Surrogate-model predictions

corundum (Al2O3), Fe_Al-Ti_Al complex by ML-estimated HSE06 -> binding energy of the pair in charge state +2 -0.31 eV